Predictions of a model fitted to DFT for real and hypothetical materials (not simulated directly):

* Ba12PtAu6 [R-3], (10-14) surface: ML-r2SCAN γ_surf 0.39 J m-2